Machine-learning estimates, not calculations

Q: What does estimated r2SCAN+rVV10 give for R-3m KLaTe2(10-14) on Pnma YScO3(001)?
A: The W_sep is 1 J/m².

Q: What does estimated r2SCAN+rVV10 give for P63/mmc Ho(10-10) on Pnma NiSi(011)?
A: The W_sep is 3.9 J/m².